YMo3N5 [#1] by ML-r2SCAN meta-GGA → largest atomic moment 0.56 μB
Na7Mg7Fe3AlO3F27 [#143] by ML-r2SCAN meta-GGA → largest atomic moment 3.9 μB